# A fitted model's guesses for possibly hypothetical materials (not first-principles results)

U4Re7Si6 (uranium rhenium silicide) in Im-3m by ML-r²SCAN → electrical resistivity times electron MFP 29 ×10⁻¹⁶ Ω m²
NaHf2Sb4 (sodium hafnium antimonide) in Cmmm by ML-r²SCAN → electrical resistivity times electron MFP 26 ×10⁻¹⁶ Ω m²
In6HfS8 in Fm-3m by ML-r²SCAN → electrical resistivity times electron MFP 28 ×10⁻¹⁶ Ω m²
VMgTa2 intermetallic in Fm-3m by ML-r²SCAN → electrical resistivity times electron MFP 11 ×10⁻¹⁶ Ω m²
CaMg8Sc8Sn2 intermetallic in P4/mmm by ML-r²SCAN → electrical resistivity times electron MFP 27 ×10⁻¹⁶ Ω m²
Sc3Fe2 intermetallic in Immm by ML-r²SCAN → electrical resistivity times electron MFP 20 ×10⁻¹⁶ Ω m²
Cr15Si4Ni5 in Imm2 by ML-r²SCAN → electrical resistivity times electron MFP 40 ×10⁻¹⁶ Ω m²
NdFe4Ga8 intermetallic in I4/mmm by ML-r²SCAN → electrical resistivity times electron MFP 18 ×10⁻¹⁶ Ω m²
Y2ScZn2 intermetallic in P4/mbm by ML-r²SCAN → electrical resistivity times electron MFP 22 ×10⁻¹⁶ Ω m²
HfMg3Sc3Ga3Ag in Imm2 by ML-r²SCAN → electrical resistivity times electron MFP 24 ×10⁻¹⁶ Ω m²
NiZnGaAl intermetallic in P4mm by ML-r²SCAN → electrical resistivity times electron MFP 11 ×10⁻¹⁶ Ω m²
Ce3Mn4Pb4 intermetallic in Immm by ML-r²SCAN → electrical resistivity times electron MFP 46 ×10⁻¹⁶ Ω m²
Sc2PtGa3 intermetallic in P3m1 by ML-r²SCAN → electrical resistivity times electron MFP 21 ×10⁻¹⁶ Ω m²
V2MnGe9 in P4/mmm by ML-r²SCAN → electrical resistivity times electron MFP 29 ×10⁻¹⁶ Ω m²
MgRu4Rh5 intermetallic in P42/nmc by ML-r²SCAN → electrical resistivity times electron MFP 7 ×10⁻¹⁶ Ω m²
Fe4Pt5Pd in P4/mmm by ML-r²SCAN → electrical resistivity times electron MFP 8 ×10⁻¹⁶ Ω m²
K2Cu3Se3 (potassium copper selenide) in C2/m by ML-r2SCAN+rVV10 → electrical resistivity times electron MFP 45 ×10⁻¹⁶ Ω m²
W2NiPt3 in P21/m by ML-r²SCAN → electrical resistivity times electron MFP 14 ×10⁻¹⁶ Ω m²
Cu6Ni2Ge3P8Pt5 in P-31m by ML-r²SCAN → electrical resistivity times electron MFP 19 ×10⁻¹⁶ Ω m²
La5Mg4In6Ga2Au3 in P3m1 by ML-r²SCAN → electrical resistivity times electron MFP 42 ×10⁻¹⁶ Ω m²
CaY3ScZn4Pt in R3m by ML-r²SCAN → electrical resistivity times electron MFP 22 ×10⁻¹⁶ Ω m²
MnPt3 intermetallic in P4/mmm by ML-r²SCAN → electrical resistivity times electron MFP 8 ×10⁻¹⁶ Ω m²
YMnFeB2 in I-4m2 by ML-r²SCAN → electrical resistivity times electron MFP 20 ×10⁻¹⁶ Ω m²
La6Ga2Ir6W intermetallic in P4/mmm by ML-r²SCAN → electrical resistivity times electron MFP 27 ×10⁻¹⁶ Ω m²